Estimated by a model fitted to DFT

BN in F-43m, Be on B's site next to interstitial Cl | surrogate DFT-HSE06 (remark: shallow levels aren't counted) | (−/2−) level relative to the valence band maximum: 4.9 eV
gallium(III) nitride (GaN), As–Sr complex (As_N–Sr_Ga) | estimated DFT-HSE06 (remark: shallow levels aren't counted) | (3+/2+) level relative to the valence band maximum: 0.28 eV
hexagonal lanthana, Fe–Ge complex (Fe_La–Ge_La) | ML-predicted DFT-HSE06 (remark: shallow levels aren't counted) | (4−/6−) level relative to the valence band maximum: 5.02 eV
molybdenite (molybdenum disulphide) in #194, Mg–Cr complex (Mg_Mo–Cr_i) | ML-estimated DFT-HSE06 (remark: shallow levels aren't counted) | (−/2−) level relative to the valence band maximum: 1.37 eV
m-hafnia, S–Y complex (S_O–Y_Hf) | ML-estimated DFT-HSE06 (remark: shallow levels aren't counted) | (3+/+) level relative to the valence band maximum: 1.7 eV
aluminum nitride (AlN), Ge–W complex (Ge_Al–W_Al) | ML-predicted DFT-HSE06 (remark: shallow levels aren't counted) | (2+/+) level relative to the valence band maximum: 3.43 eV
3C-silicon carbide in #216, B–Sc complex (B_Si–Sc_C) | ML-estimated DFT-HSE06 (remark: shallow levels aren't counted) | (+/0) level relative to the valence band maximum: 1.05 eV
α-aluminum oxide in #167, Ta–Y complex (Ta_Al–Y_Al) | ML-DFT-HSE06 (remark: shallow levels aren't counted) | (−/2−) level relative to the valence band maximum: 7.35 eV
diamond (carbon), Lu–S complex (Lu_C–S_C) | ML-DFT-HSE06 (remark: shallow levels aren't counted) | (0/−) level relative to the valence band maximum: 4.41 eV
HZO (HfZrO4) in #7, Mg–Ta complex (Mg_Zr–Ta_Hf), an ordered alloy | ML-DFT-HSE06 (remark: shallow levels aren't counted) | (−/2−) level relative to the valence band maximum: 5 eV
m-zirconium dioxide, Na–Ti complex (Na_Zr–Ti_Zr) | ML-predicted DFT-HSE06 (remark: shallow levels aren't counted) | (3−/4−) level relative to the valence band maximum: 4.56 eV
quartz (silicon dioxide) in #154, Hf–Y complex (Hf_Si–Y_Si) | surrogate DFT-HSE06 (remark: shallow levels aren't counted) | (0/−) level relative to the valence band maximum: 2.44 eV
rutile SnO2 in P42/mnm, P on Sn's site next to a vacancy of Sn | ML-predicted DFT-HSE06 (remark: shallow levels aren't counted) | (2+/+) level relative to the valence band maximum: 0.04 eV
diamond cubic Si in Fd-3m, As on Si's site next to interstitial Cr | estimated DFT-HSE06 (remark: shallow levels aren't counted) | (+/0) level relative to the valence band maximum: 1.1 eV
wurtzite ZnO in P63mc, Cl on O's site next to interstitial vanadium (V, which isn't a vacancy) | ML-DFT-HSE06 (remark: shallow levels aren't counted) | (3+/2+) level relative to the valence band maximum: 1.42 eV
InGaZnO4 in P2/m, Ba on Ga's site next to Nb on Zn's site, an ordered alloy | ML-DFT-HSE06 (remark: shallow levels aren't counted) | (3+/2+) level relative to the valence band maximum: 0.23 eV
MgO in Fm-3m, La on Mg's site next to Y on Mg's site | ML-predicted DFT-HSE06 (remark: shallow levels aren't counted) | (2+/+) level relative to the valence band maximum: 5.86 eV
zinc-blende ZnS in #216, Mn–Ni complex (Mn_i–Ni_i) | ML-estimated DFT-HSE06 (remark: shallow levels aren't counted) | (2+/+) level relative to the valence band maximum: 1.03 eV